Estimates for ideal, clean interfaces

ML-predicted r2SCAN+rVV10 run on orthorhombic zirconium pentatelluride (010)/cubic MgPd (111) interface finished: W_sep = 1.2 J/m²
ML-predicted r2SCAN+rVV10 run on tetragonal Sr2Nb5O9 (001)/cubic MgAu (110) interface finished: W_sep = 1.1 J/m²
ML-predicted r2SCAN+rVV10 run on Fm-3m Cu(110) on Pm-3m YZn(100) finished: W_sep = 3.4 J/m²
ML-predicted r2SCAN+rVV10 run on hexagonal molybdenum mononitride (10-11)/tetragonal ditantalum boride (101) interface finished: W_sep = 5.4 J/m²